Machine-learning estimates for known or invented materials (not calculations):

ML-r2SCAN predicts that LaAlO3 [Pnma, No. 62] has an average linear thermal expansion coefficient at room temperature of 7.9 ppm/°C. ML-r2SCAN, quasi-harmonic to first order predicts that ZnCdC2N4 [I4] has a mean linear thermal expansion coefficient at room temperature from r2SCAN of 5.8 ppm/°C. ML-r2SCAN gives Ti7TaO8 [Pmm2, No. 25] an average linear thermal expansion coefficient at room temperature of 7.0 ppm/°C. ML-r2SCAN gives RhS [P-6m2, No. 187] an average linear thermal expansion coefficient at room temperature of 9.4 ppm/°C. ML-r2SCAN+U predicts that HgFeO2 [P63/mmc, No. 194] has an average linear thermal expansion coefficient at room temperature of 9.7 ppm/°C. ML-r2SCAN+rVV10, quasi-harmonic to first order predicts that Zr2Ga [P-62m] has a mean linear thermal expansion coefficient at room temperature from r2SCAN of 8.2 ppm/°C. ML-r2SCAN, quasi-harmonic to first order gives Sc3ZrF2Al2 [Pm, No. 6] a mean linear thermal expansion coefficient at room temperature from r2SCAN of 11.7 ppm/°C. ML-r2SCAN, quasi-harmonic to first order predicts that AcCdSiP3 [P3, No. 143] has a mean linear thermal expansion coefficient at room temperature from r2SCAN of 9.0 ppm/°C. ML-r2SCAN, quasi-harmonic to first order gives PdZnO3 [R3c] a mean linear thermal expansion coefficient at room temperature from r2SCAN of 7.4 ppm/°C. ML-r2SCAN, quasi-harmonic to first order gives Lu2Si2O7 [Fd-3m, No. 227] a mean linear thermal expansion coefficient at room temperature from r2SCAN of 7.2 ppm/°C. ML-r2SCAN, quasi-harmonic to first order gives TeSi [I41/amd, No. 141] a mean linear thermal expansion coefficient at room temperature from r2SCAN of 12.8 ppm/°C. ML-r2SCAN predicts that Ta2V3Mo3 [Immm, No. 71] has an average linear thermal expansion coefficient at room temperature of 6.2 ppm/°C. ML-r2SCAN, quasi-harmonic to first order predicts that Cd2GeO4 [P-421c] has a mean linear thermal expansion coefficient at room temperature from r2SCAN of 4.0 ppm/°C. ML-r2SCAN, quasi-harmonic to first order predicts that RbNb3O8 [P21/c, No. 14] has a mean linear thermal expansion coefficient at room temperature from r2SCAN of 9.4 ppm/°C. ML-r2SCAN predicts that Tm4RuCd3 [P4/mmm] has an average linear thermal expansion coefficient at room temperature of 11.9 ppm/°C. ML-r2SCAN, quasi-harmonic to first order predicts that Cd2HfS4 [Cm, No. 8] has a mean linear thermal expansion coefficient at room temperature from r2SCAN of 8.1 ppm/°C. ML-r2SCAN, quasi-harmonic to first order gives TiFeC2 [Amm2, No. 38] a mean linear thermal expansion coefficient at room temperature from r2SCAN of 6.4 ppm/°C. ML-r2SCAN, quasi-harmonic to first order predicts that MgTa9CoSb6As [P2] has a mean linear thermal expansion coefficient at room temperature from r2SCAN of 8.0 ppm/°C. ML-r2SCAN predicts that Ba2SiS4 [Pnma, No. 62] has an average linear thermal expansion coefficient at room temperature of 19.6 ppm/°C. ML-r2SCAN predicts that LaBi7O12 [C2/c, No. 15] has an average linear thermal expansion coefficient at room temperature of 9.9 ppm/°C. ML-r2SCAN gives LaPd3B [P2/m, No. 10] an average linear thermal expansion coefficient at room temperature of 11.5 ppm/°C. ML-r2SCAN, quasi-harmonic to first order predicts that SrLa2C6 [R-3m, No. 166] has a mean linear thermal expansion coefficient at room temperature from r2SCAN of 10.5 ppm/°C. ML-r2SCAN+rVV10, quasi-harmonic to first order gives Ag2CdGeSe4 [I-4, No. 82] a mean linear thermal expansion coefficient at room temperature from r2SCAN of 4.7 ppm/°C. ML-r2SCAN, quasi-harmonic to first order gives PbSnSe2 [P21/c] a mean linear thermal expansion coefficient at room temperature from r2SCAN of 15.3 ppm/°C.